A fitted model's guesses (not calculations)

With ML-r2SCAN+rVV10 shifted to the HSE06 gap, we obtain for Rb11Tl6Cl29 (C2/m) a birefringence (λ = 589 nm) of 0.0142.
Calculations on monoclinic V<sub>3</sub>Pb<sub>2</sub>O<sub>9</sub> (Cc, no. 9) with ML-r2SCAN+U+rVV10 shifted to the HSE06 gap yield a birefringence (λ = 589 nm) of 0.087.